Estimated by a model fitted to DFT

compound; functional; remark; result
Nb₂AlC(101̄0)/LiH(100); ML-predicted r²SCAN+rVV10; this method failed a lab check: work of separation; separation work 0.78 J/m²
Zr₃O(112̄3)/Fe(110); ML-predicted r²SCAN+rVV10; -; separation work 4.14 J/m²
Ag(100)/BeP₂(110); ML-predicted r²SCAN+rVV10; this method failed a lab check: work of separation; separation work 1.11 J/m²
Pm-3n Mo3Si(111) on Fm-3m Pt(110); ML-predicted r²SCAN+rVV10; -; separation work 5.36 J/m²
LaRh(111)/ScAl₃(110); ML-predicted r²SCAN+rVV10; -; separation work 2.62 J/m²
Ni(111)/ReB₂(101̄0) (rhenium diboride structure) interface; ML-predicted r²SCAN+rVV10; this method has passed no lab check, and failed one on pairs that react; ideal work of separation (W_sep) 4.78 J/m²
Bi₃Se₄(0001)/La₂O₂Te(102); ML-predicted r²SCAN+rVV10; this method failed a lab check: work of separation; separation work 0.38 J/m²
YSi(010)/YCu₅(0001); ML-predicted r²SCAN+rVV10; -; separation work 2.49 J/m²
Rh₂P(111)/RbLuO₂(101̄4); ML-predicted r²SCAN+rVV10; this method failed a lab check: work of separation; separation work 0.88 J/m²
Fe₃Al₂Si₄(010)/Nb₅Se₄(100); ML-predicted r²SCAN+rVV10; -; separation work 1.95 J/m²
Er(0001)/cubic ZrO₂(111); ML-predicted r²SCAN+rVV10; this method failed a lab check: work of separation; separation work 2.32 J/m²
ThRh₃(110)/PdCu₃(110); ML-predicted r²SCAN+rVV10; -; separation work 3.52 J/m²
Th(111)/Ta₆S(100); ML-predicted r²SCAN+rVV10; -; separation work 2.94 J/m²
Cu₃Au(110)/TiO(001); ML-predicted r²SCAN+rVV10; -; separation work 2.33 J/m²
Al(001)/W₂B(101) (CuAl2 structure) interface; ML-predicted r²SCAN+rVV10; this method has passed no lab check, and failed one on pairs that react; ideal work of separation (W_sep) 4.23 J/m²
bcc W(100)/LaRu₂(110); ML-predicted r²SCAN+rVV10; -; separation work 5.62 J/m²
LuN(100)/PbBr₂(100); ML-predicted r²SCAN+rVV10; -; separation work 0.5 J/m²
TaGe₂(0001)/KSmS₂(0001); ML-predicted r²SCAN+rVV10; this method failed a lab check: work of separation; separation work 0.29 J/m²
Zr₃AlN(001)/Gd₂BiO₂(103); ML-predicted r²SCAN+rVV10; -; separation work 2.3 J/m²
Ag(111)/KI(100); ML-predicted r²SCAN+rVV10; this method failed a lab check: work of separation; separation work 0.38 J/m²
Pnnm CrB4(001) on I4122 CdAs2(110); ML-predicted r²SCAN+rVV10; this method failed a lab check: work of separation; separation work 1.55 J/m²
Mo₃Si(110)/SrCN₂(011̄2); ML-predicted r²SCAN+rVV10; this method failed a lab check: work of separation; separation work 1.74 J/m²
Cu(111)/SiB₃(100); ML-predicted r²SCAN+rVV10; this method failed a lab check: work of separation; separation work 2.96 J/m²
Cu₃NbS₄(110)/CsPbCl₃(110); ML-predicted r²SCAN+rVV10; -; separation work 0.67 J/m²
BaZrO₃(100)/KN₃(001); ML-predicted r²SCAN+rVV10; -; separation work 0.74 J/m²
TaN(101̄0) (P6̄m2)/Pt₂Si(100); ML-predicted r²SCAN+rVV10; -; separation work 1.66 J/m²
Cr(100)/Ge(111); ML-predicted r²SCAN+rVV10; this method failed a lab check: work of separation; separation work 2.4 J/m²
Zr(0001)/AuSn(0001); ML-predicted r²SCAN+rVV10; -; separation work 3.17 J/m²
FeCo(110)/BaGeF₆(112̄0); ML-predicted r²SCAN+rVV10; this method failed a lab check: work of separation; separation work 0.6 J/m²
InGaO₃(112̄0)/VFeSb(110); ML-predicted r²SCAN+rVV10; -; separation work 2.05 J/m²
Ti₅Si₄(001)/K₂PtCl₆(100); ML-predicted r²SCAN+rVV10; this method failed a lab check: work of separation; separation work 1.83 J/m²
ScAl₃(110)/Cu₂GeTe₃(010); ML-predicted r²SCAN+rVV10; -; separation work 1.59 J/m²